Wherever a method is named below, the value is a machine-learned estimate of what it would give, not a calculation or measurement. Some random noise has been added.

With exchange and correlation described by ML-r2SCAN, the interfacial dopant segregation energy for an interface between amorphous Y2O3 and SiGe(001) containing B on a host lattice site (remark: an idealized interface; a learned potential made the glass) is -0.8 eV.
Density functional theory with ML-r2SCAN+rVV10 puts the separation energy per unit area (after relaxation, impurity kept on the side that minimizes the energy) for Ag(001) on Ta-ended 211 MAX-type Ta2AlC(0001) with 1.3e15 atoms/cm² of C between them (remark: this method has passed no lab check, and failed one on pairs that react) at 1.69 J/m2.
The table lists the ML-r2SCAN energy of segregation (dopant at the optimal interface site minus dopant in the semiconductor) for a single Sn atom replacing Si placed at the Mo2B (relaxed from COD 1511240)-on-Si(001) interface (remark: an idealized interface) as -0.29 eV.
The predicted pair stabilization energy (energy saved by combining two neutral defects into a neutral complex) for a single W atom replacing Ge and vanadium at an interstitial site side by side in SiGe, using ML-HSE06, is 2.0 eV.
With the ML-r2SCAN functional, the interfacial dopant segregation energy for one Fe atom in an interstitial position at the HfZn2 (relaxed from COD 7221109)/Si(001) interface (remark: an idealized interface) works out to -2.6 eV.
Entry for the first-neighbour pair formed by the H-on-O substitution and a single vanadium interstitial in rutile GeO2: ML-HSE06 neutral-pair binding energy = about 2.28 eV.
The predicted neutral binding energy (referenced to the two isolated neutral defects, positive if pairing is favoured) for Te at a site normally held by O with P occupying one O site as its nearest neighbour in rutile SnO2, using ML-HSE06, is about 1.81 eV.
